A fitted model's guesses for real and hypothetical materials (not calculations):

With ML-r²SCAN+rVV10, we obtain for Na3TaO4 (sodium orthotantalate) in No. 13 an E_form of -2.6 eV/atom.
With ML-r²SCAN+rVV10 with HSE06 band edges, we obtain for a monoclinic NdSe2(100)/perovskite YScO3(001) junction (remark: 4f levels left out) a valence band offset ΔE_v (positive if lower in YScO3) of 2.3 eV.
Calculations on amorphous Si0.52W0.26Al0.22O2.15 with ML-r²SCAN+rVV10 (remark: a learned potential made the glass) yield an energy of formation from the elements of -2.7 eV/atom.
Calculations on ZrSi2-type titanium digermanide(010) surface with ML-PBEsol yield a surface energy of 1.4 J/m^2.
With ML-r²SCAN+rVV10, we obtain for chromium iron sulfide (CrFeS3) in No. 12 a hole effective mass of 1.8 mₑ.
With ML-r²SCAN with hybrid band edges, we obtain for amorphous Ga2O3 on Si3Ge (remark: a learned potential made the glass; this method failed a lab check) a conduction band offset (Ga2O3 relative to Si3Ge) of -0.4 eV.
With ML-r²SCAN+rVV10, we obtain for scheelite CaWO4(001) grown on hexagonal WSe2(0001) (remark: this method failed a lab check) a work of separation per unit area of 0.3 J/m^2.
With ML-r2SCAN, we obtain for MnAsZn2 in Fm-3m an E_form of -0.1 eV/atom.
With ML-HSE06, we obtain for I on Se's site in GaSe in P63/mmc (remark: further charges may be stable) a trap level E_t − E_v (0/-) of 1.5 eV.
Calculations on cesium beryllium tin telluride (Cs2BeSnTe4) in No. 70 with ML-r²SCAN+rVV10 yield a hole effective mass of 0.9 mₑ.
Calculations on the dilute limit of Zr doping in Ta (elemental tantalum) in No. 229 with ML-r2SCAN yield a heat of solution with respect to the pure elemental solute of 0.7 eV.
Calculations on a Li/β-Ga2O3(-201) Schottky contact with ML-r2SCAN yield a specific interface energy γ_i of -6.5 J/m^2.